glassy Co93B7 by ML-r²SCAN (remark: a learned potential made the glass; the modulus is about 15% above a fully relaxed glass's) -> Young's modulus E 157 GPa
CaRu2Al9(20-21) [P6/mmm] by ML-RPBE -> RPBE adsorption energy of CO -1.3 eV
amorphous SiO2/HfO2 with a mixed-oxide dipole layer (75% P, 25% Nb) by ML-r²SCAN (remark: a learned potential made the glass; this method failed a lab check; the HfO2 is largely crystalline) -> shift in threshold voltage -0.47 V
Hf3AlN(010) [Cmcm]/InGaP2(100) [P-4m2] [zincblende (110)], lattice match 3 by ML-r²SCAN+rVV10 with HSE06 band edges (remark: this method failed a lab check) -> Φ_Bn 0.9 eV
yttrium oxyfluoride [R-3m] by ML-r²SCAN -> high-frequency dielectric constant 3.2
LiAlGeO4 [P4_122] by ML-r²SCAN -> ΔE_f -2.5 eV atom⁻¹
Sr2SnS4 [Ama2], sulfur-site fluorine (F(S)) by ML-HSE06 (remark: further charges may be stable) -> E(0/−1) - E_VBM 2.3 eV
Pa2ON [R-3m] by ML-r²SCAN -> r2SCAN plasma frequency 4.1 eV
FeGe/InAlP2(110) interface by ML-r²SCAN -> interface energy E_int 1.5 J/m^2
Ti2PdGe2 [P4/mbm] by ML-r²SCAN -> ΔE_f -0.6 eV atom⁻¹
Nb2Be3Si [R-3m], (01-15) surface by ML-r²SCAN -> work function Φ 4.4 eV
GeO2-In2O3-SnO2 glass (17.6 mol% In2O3 and 10.6 mol% SnO2, balance GeO2) by ML-r²SCAN+rVV10 (remark: a learned potential made the glass) -> formation energy -1.7 eV atom⁻¹
Co3Sn2Ge [P6/mmm], (0001) surface by an ML model of the study of adsorption in HSE06 (starting from r²SCAN's structures) -> HSE06 adsorption energy of N -0.4 eV
ZnO-GeO2-WO3-Ga2O3 glass (23.5 mol% GeO2, 10.2 mol% WO3 and 2 mol% Ga2O3, balance ZnO) by ML-r²SCAN (remark: a learned potential made the glass) -> low-frequency dielectric constant 12
TiVO4 [Amm2] by ML-r²SCAN+U -> bulk elastic modulus 209 GPa
Ag2MgGeSe2S2 [C2], T = 300 K by ML-r²SCAN -> monoisotopic lattice thermal conductivity 0.6 W/mK
ScAgAl5(001) [P4/mmm] by ML-r²SCAN -> work function Φ 4.2 eV
Pr6BiO12 [R-3] by ML-r²SCAN -> ΔE_f -3.1 eV atom⁻¹
cavoite (CaV3O7), (110) face, from the bulk band edges by ML-r²SCAN+U -> valence band maximum below the vacuum level 5.8 eV
Nb5CrNiPd2N6 [R3m] by ML-r²SCAN+rVV10 -> estimated bandgap 0.0 eV
Al0.6875Ga0.3125Sb/In0.75Al0.25As0.4375P0.5625 heterojunction, strained to InAs (001) by ML-HSE06 + spin-orbit coupling (remark: this method failed a lab check) -> conduction band lineup (In0.75Al0.25As0.4375P0.5625 measured from Al0.6875Ga0.3125Sb) -0.8 eV
ScP [P63mc] by ML-r²SCAN -> mean linear CTE at room temperature 6 ppm/K
Ni3MoO6 [C2/m] by ML-r²SCAN+U -> bulk elastic modulus 150 GPa
Mg44Se37Te19 glass by ML-r²SCAN+rVV10 (remark: a learned potential made the glass) -> formation energy -1.0 eV atom⁻¹